Approximate values from a learned model for possibly hypothetical materials (not calculations)

We ran ML-r2SCAN+rVV10 with HSE06 band edges on a monoclinic ZrTe3(10-1)/sillenite Bi12SiO20(110) Schottky contact (remark: this method failed a lab check) and found that its n-type barrier height is 1.26 eV.

When an orthorhombic Pd3Te2(010)/monoclinic HgCdO2(100) Schottky contact is calculated with ML-r2SCAN+rVV10 with HSE06 band edges (remark: this method failed a lab check), the n-type barrier height is 0.19 eV.

When I4/mcm W2B(101) on P-4m2 InGaP2(112) [zincblende (110)] is calculated with ML-r2SCAN+rVV10 with HSE06 band edges (remark: this method failed a lab check), the n-type barrier height is 0.83 eV.

When I41md NbAs(103) on P-6m2 GaSe(0001) is calculated with ML-r2SCAN+rVV10 with HSE06 band edges (remark: this method failed a lab check), the n-type barrier height is 1.02 eV.

We ran ML-r2SCAN+rVV10 with HSE06 band edges on P4/mcc TaTe4(100) on Pn-3m SiC2N4(100) (remark: this method failed a lab check) and found that its n-type barrier height is 3.31 eV.

We ran ML-r2SCAN+rVV10 with HSE06 band edges on a bcc W(110)/pyroxene-type BiGaO3(001) Schottky contact (remark: this method failed a lab check) and found that its n-type barrier height is 0.80 eV.

When a hexagonal Sr(10-11)/cubic Ca3SnO(100) Schottky contact, lattice match 2 is calculated with ML-r2SCAN+rVV10 with HSE06 band edges (remark: this method failed a lab check), the n-type barrier height is 0.46 eV.

We ran ML-r2SCAN+rVV10 with HSE06 band edges on Pnma NiSi(001) on P-43n Ag3PO4(110) (remark: this method failed a lab check) and found that its n-type barrier height is 0.24 eV.

When a C15 YNi2(110)/hexagonal MoS2(0001) Schottky contact is calculated with ML-r2SCAN+rVV10 with HSE06 band edges (remark: this method failed a lab check), the n-type barrier height is 0.57 eV.

We ran ML-r2SCAN+rVV10 with HSE06 band edges on a rhombohedral B13C2(0001)/monoclinic La2Si2O7(011) Schottky contact (remark: this method failed a lab check) and found that its n-type barrier height is 3.38 eV.

We ran ML-r2SCAN+rVV10 with HSE06 band edges on a tetragonal Pd4S(100)/orthorhombic AlGaN2(100) [wurtzite (11-20)] Schottky contact (remark: this method failed a lab check) and found that its n-type barrier height is 2.41 eV.

When a hexagonal PtSn(10-11)/cubic RuSi(100) Schottky contact is calculated with ML-r2SCAN+rVV10 with HSE06 band edges (remark: this method failed a lab check), the n-type barrier height is 0.41 eV.

We ran ML-r2SCAN+rVV10 with HSE06 band edges on a bcc W(111)/trigonal SnSe2(0001) Schottky contact (remark: this method failed a lab check) and found that its n-type barrier height is 0.20 eV.

When a cubic SrMg(100)/rhombohedral ZnSnO3(11-20) Schottky contact is calculated with ML-r2SCAN+rVV10 with HSE06 band edges (remark: this method failed a lab check), the n-type barrier height is -0.52 eV.

We ran ML-r2SCAN+rVV10 with HSE06 band edges on a tetragonal TaTe4(110)/orthorhombic PbZrO3(100) Schottky contact (remark: this method failed a lab check) and found that its n-type barrier height is 1.99 eV.

When a 1T'-MoTe2(001)/cubic CaS(100) Schottky contact is calculated with ML-r2SCAN+rVV10 with HSE06 band edges (remark: this method failed a lab check), the n-type barrier height is 2.53 eV.

When a cubic TiN(100)/trigonal La2O2Se(01-11) Schottky contact is calculated with ML-r2SCAN+rVV10 with HSE06 band edges (remark: this method failed a lab check), the n-type barrier height is 0.77 eV.

We ran ML-r2SCAN+rVV10 with HSE06 band edges on Cmcm NiB(010) on Fm-3m K2Te(110), fit 3 (remark: this method failed a lab check) and found that its n-type barrier height is 1.01 eV.

We ran ML-r2SCAN+rVV10 with HSE06 band edges on an orthorhombic Nb3B4(001)/rhombohedral GaF3(0001) Schottky contact (remark: this method failed a lab check) and found that its n-type barrier height is 1.30 eV.

We ran ML-r2SCAN+rVV10 with HSE06 band edges on a body-centered tetragonal In(001)/orthorhombic MoO3(100) Schottky contact (remark: this method failed a lab check) and found that its n-type barrier height is 0.27 eV.

We ran ML-r2SCAN+rVV10 with HSE06 band edges on I4/mmm WSi2(001) on Pm-3m SrZrO3(100) (remark: this method failed a lab check) and found that its n-type barrier height is 1.41 eV.

When a cubic CoGa(110)/monoclinic As2Se3(010) Schottky contact is calculated with ML-r2SCAN+rVV10 with HSE06 band edges (remark: this method failed a lab check), the n-type barrier height is 1.11 eV.

We ran ML-r2SCAN+rVV10 with HSE06 band edges on a tetragonal TaO2(100)/tetragonal CdSnAs2(110) Schottky contact (remark: this method failed a lab check) and found that its n-type barrier height is -0.38 eV.

When a cubic TiN(100)/orthorhombic BiF3(010) Schottky contact is calculated with ML-r2SCAN+rVV10 with HSE06 band edges (remark: this method failed a lab check), the n-type barrier height is 0.85 eV.